Machine-learning estimates, not calculations

surrogate r2SCAN+rVV10 predicts that CuZn (110) bonded to Si-terminated W5Si3-structured W5Si3 (110) (remark: this method has passed no lab check, and failed one on pairs that react) has a work of separation of 2.53 J m⁻². surrogate r2SCAN+rVV10 predicts that the SrSn2As2 (0001)/KTbS2 (0001) interface (remark: this method failed a lab check: work of separation) has a work of separation of 0.29 J m⁻². surrogate r2SCAN+rVV10 gives the TaN (10-10) [P-6m2]/ZrH2 (101) interface a work of separation of 2.51 J m⁻². surrogate r2SCAN+rVV10 gives the Pt2Si (101)/MoGe2 (001) interface a work of separation of 2.96 J m⁻². surrogate r2SCAN+rVV10 gives P42/n Zr3Ge(100) on Pnma ZrPtGe(100) a work of separation of 3.54 J m⁻². surrogate r2SCAN+rVV10 gives Sr (001) bonded to Re-terminated rhenium diboride-structured ReB2 (0001) (remark: this method has passed no lab check, and failed one on pairs that react) a work of separation of 1.91 J m⁻². surrogate r2SCAN+rVV10 gives the Hf2Si (001)/TiSe (10-10) interface a work of separation of 2.83 J m⁻². surrogate r2SCAN+rVV10 predicts that the KAuO2 (001)/CuInSe2 (103) interface has a work of separation of 0.43 J m⁻². surrogate r2SCAN+rVV10 gives the SrTl (100)/BeSe (110) interface (remark: this method failed a lab check: work of separation) a work of separation of 0.79 J m⁻². surrogate r2SCAN+rVV10 predicts that the Ru (10-10)/TaN (10-10) [P-62m] interface has a work of separation of 4.65 J m⁻². surrogate r2SCAN+rVV10 predicts that Ga (010) bonded to rutile-structured RuO2 (100) (remark: this method has passed no lab check, and failed one on pairs that react) has a work of separation of 2.55 J m⁻². surrogate r2SCAN+rVV10 predicts that the InGaN2 (010) [wurtzite (10-10)]/SrMoO4 (101) interface has a work of separation of 0.82 J m⁻². surrogate r2SCAN+rVV10 gives I4/mcm Cr5B3(001) on Fm-3m PtSn2(111) a work of separation of 2.9 J m⁻². surrogate r2SCAN+rVV10 gives the NdB6 (111)/MoN (11-20) interface a work of separation of 2.75 J m⁻². surrogate r2SCAN+rVV10 predicts that the CrB4 (100)/SrTiO3 (100) interface (remark: this method failed a lab check: work of separation) has a work of separation of 3.26 J m⁻². surrogate r2SCAN+rVV10 predicts that the HgIn (01-12)/ZnSnF6 (01-12) interface (remark: this method failed a lab check: work of separation) has a work of separation of 0.53 J m⁻². surrogate r2SCAN+rVV10 gives the LaMg3 (111)/CaCrO4 (110) interface (remark: this method failed a lab check: work of separation) a work of separation of 1.87 J m⁻². surrogate r2SCAN+rVV10 gives K (110) bonded to C (111) (diamond type) (remark: this method failed its lab check) a work of separation of 0.77 J m⁻². surrogate r2SCAN+rVV10 gives P63/mmc Ti(10-11) on Fm-3m TaN(100) a work of separation of 3.81 J m⁻². surrogate r2SCAN+rVV10 gives the NiSi (011)/hexagonal BN (0001) interface (remark: this method failed a lab check: work of separation) a work of separation of 0.38 J m⁻². surrogate r2SCAN+rVV10 gives the Cd (0001)/Mo3Te4 (10-11) interface a work of separation of 0.71 J m⁻². surrogate r2SCAN+rVV10 predicts that TiAl(101) on LiCl(001) (rock salt structure) (remark: this method failed a lab check: a work of adhesion's change between two substrates) has a work of separation of 0.37 J m⁻². surrogate r2SCAN+rVV10 predicts that the CoSi2 (111)/Lu (10-11) interface has a work of separation of 3.82 J m⁻². surrogate r2SCAN+rVV10 predicts that La (111) bonded to rock salt-structured HfC (110) (remark: this method has passed no lab check, and failed one on pairs that react) has a work of separation of 3.72 J m⁻².